Surrogate-model predictions for real and hypothetical materials (not first-principles results)

Calculations on Ag3 P2 Rb3 (R-3m, #166) (temperature: 300) with ML-r2SCAN+rVV10 yield a κ_L (avg., isotopically pure, 300 K, r2SCAN-BTE) of 0.82 W/(m·K).